* Mo1 O6 Se1 Zn2 in P21/c: ML-r²SCAN+U shifted to the HSE06 gap predicted onset above band gap 0.108 eV
* Li1 S2 Y1 in I-42d, at 300 K: ML-r²SCAN lattice thermal conductivity in 100 nm grains 2.66 W/(m K)
* CaC4As2H4Cl2 in C2/m: ML-r²SCAN+rVV10 highest phonon frequency 3061 cm-1
* F3 Sc1 in R-3: ML-r²SCAN electron density of states mass 13.4 m_e
* Mn3Sn2TeRu in P1: ML-r²SCAN states at Fermi level 0.405 per eV per atom
* Cd1 Cu1 Li1 S4 Si1 in I-4, holmium replacing cadmium (HoCd): ML-HSE (remark: further charges may be stable; 4f levels left out) transition level below conduction band (+1/0) 0.28 eV
* BaMg5ZrMn2Al9 in P6/mmm: ML-r²SCAN largest spin moment within a sphere 3.34 μB
* C10H6N2O4S in P-1: ML-r²SCAN+rVV10 shifted to the HSE06 gap direct absorption at 589 nm 0.0 per μm
* B6 Mg1 Na2 O11 in C2/c: ML-r²SCAN elastic constant (C66) 26.8 GPa
* Ag1 Sr1 Zn2 in R3m: ML-r²SCAN (remark: probably metallic, and in good metals electrons carry most of the heat) minimum lattice thermal conductivity 0.481 W/(m K)
* K4 Ni1 P2 S8 in P-1: ML-r²SCAN+rVV10 shifted to the HSE06 gap onset of direct absorption at 10 per μm 4.21 eV
* O5 Te1 Ti2 in C2/c, at 300 K: ML-r²SCAN median speed (heat carriers) 2.81 km/s
* Cl1 F4 I3 Ra4 in P-1, at 300 K: ML-r²SCAN+rVV10 lattice thermal conductivity 1.29 W/(m K)
* orthorhombic ZnSb(100)/orthorhombic CdP2(010) interface: ML-r²SCAN+rVV10 interface dipole 0.34 eV
* Bi1 F6 Se1 Sn1 Y1 in Cc: ML-r²SCAN + spin-orbit coupling conduction spin splitting 101.4 meV
* Hf(SeO3)2 in P-3: ML-r²SCAN elastic constant (C33) 26 GPa